{"formula": "In2O3(100) grown on CaO2(001)", "xc": "ML-r2SCAN+rVV10", "remark": "this method failed a lab check", "ideal work of separation [J/m2]": 1.06}